Neural-network predictions for real and hypothetical materials

HfIn2P4Pd4 [Pm]; ML-DFT-r2SCAN; CIE 1976 lightness 75.9
In2S4Zn [P-42m]; ML-DFT-r2SCAN; phonon free energy at 298 K -14 meV/atom
GaInMgO4 [Imma]; ML-r²SCAN, of the electrons alone, at long wavelengths; n 1.92
Al3Sc [Imm2]; ML-DFT-r2SCAN; ρ_0 × λ 14.1 ×10⁻¹⁶ Ω m²
Gd6WO12 [R-3], Gd vacancy, in the growth that favours it most; ML-r²SCAN with HSE06 band edges (remark: further charges may be stable); energy of formation for net charge +1 with the electron chemical potential at the VBM 4.30 eV
HfZrPt [Fmmm]; ML-DFT-r2SCAN; DOS at the Fermi level 0.81 per eV per atom
Mn2Fe2GeSi [Pmc21]; ML-DFT-r2SCAN; current spin polarisation P 57 %
NdSc3Se6 [P21/m]; ML-DFT-r2SCAN; ν of the strongest IR band 186 cm⁻¹